Estimated by a model fitted to DFT

bixbyite In₂O₃, (S_O–V_In) defect complex by ML-estimated DFT-HSE06 (remark: shallow levels aren't counted) → (+5/+3) charge transition level above the VBM 1.4 eV
rutile SnO₂ (space group P4₂/mnm, #136), vacancy-mediated Fe diffusion on the Sn sublattice, q=-5 by ML-DFT-HSE06 → migration barrier 1.94 eV
diamond cubic Si (space group Fd-3m), Hf on Si's site next to Sn on Si's site by ML-estimated DFT-HSE06 → E_bind (energy cost of separating the pair) for EF at the CBM -0.02 eV
3C-SiC (space group F-43m, #216), Oᵢ migration, q=-2 by ML-predicted DFT-r2SCAN → migration barrier 2.43 eV
sapphire (Al₂O₃), (Sr_Al–V_Al) defect complex by ML-predicted DFT-HSE06 → E_bind (energy cost of separating the pair) for (Sr_Al–V_Al)⁻³ from Sr_Al⁻¹ + V_Al⁻² 0.51 eV
romarchite (SnO), (B_Sn–In_Sn) defect complex by ML-DFT-HSE06 (remark: shallow levels aren't counted) → (0/−1) charge transition level above the VBM 0.6 eV
baddeleyite-type HfO₂, (V_O–Hfᵢ) defect complex by ML-DFT-HSE06 (remark: shallow levels aren't counted) → (+3/+2) charge transition level above the VBM 3.44 eV
molybdenite (MoS₂) (space group P6₃/mmc, #194), (C_Mo–Nb_Mo) defect complex by ML-estimated DFT-HSE06 → E_bind (energy cost of separating the pair) for (C_Mo–Nb_Mo)⁻³ from C_Mo⁻² + Nb_Mo⁻¹ -0.69 eV
monoclinic Ga₂O₃, (Ta_Ga–Feᵢ) defect complex by estimated DFT-HSE06 (remark: shallow levels aren't counted) → (+4/+3) charge transition level above the VBM 1.56 eV
α-quartz SiO₂, (Liᵢ–Oᵢ) defect complex by ML-DFT-HSE06 → E_bind (energy cost of separating the pair) for neutral pair from neutral constituents 4.97 eV
wurtzite GaN (space group P6₃mc, #186), (Cuᵢ–Gaᵢ) defect complex by ML-DFT-HSE06 → E_bind (energy cost of separating the pair) for EF at the CBM 1.66 eV
ZrO2 (space group P21/c), Be migration by the vacancy mechanism, monoclinic, on Zr's site, paired with a vacancy of Zr, charge -6 by ML-predicted DFT-r2SCAN → migration barrier 2.06 eV
anatase TiO₂ (space group I4₁/amd, #141), (Feᵢ–Kᵢ) defect complex by estimated DFT-HSE06 → E_bind (energy cost of separating the pair) for EF at the CBM -0.1 eV
zinc-blende GaAs (space group F-43m), B on Ga's site next to W on Ga's site by ML-DFT-HSE06 → E_bind (energy cost of separating the pair) for neutral pair from neutral constituents 0.06 eV
cubic diamond (C), (V_C–Kᵢ) defect complex by ML-estimated DFT-HSE06 (remark: shallow levels aren't counted) → (0/−1) charge transition level below the CBM 2.84 eV
indium gallium zinc oxide InGaZnO₄ (space group P2/m, #10), (Cd_Zn–La_In) defect complex, chemically ordered alloy by estimated DFT-HSE06 → E_bind (energy cost of separating the pair) for neutral pair from neutral constituents 0.04 eV
Si2N2O (space group Cmc21), Mo on Si's site next to Si on N's site by ML-predicted DFT-HSE06 (remark: shallow levels aren't counted) → (0/−1) charge transition level below the CBM 2.98 eV
zinc-blende InP (space group F-43m, #216), Auᵢ migration, q=+1 by surrogate DFT-HSE06 → migration barrier 0.66 eV
zinc-blende ZnSe (space group F-43m, #216), Crᵢ migration, q=0 by ML-estimated DFT-r2SCAN → migration barrier 0.61 eV
h-BN (space group P63/mmc), N on B's site next to interstitial Cr by surrogate DFT-HSE06 → E_bind (energy cost of separating the pair) for (N_B–Crᵢ)⁻¹ from N_B⁰ + Crᵢ⁻¹ 3.63 eV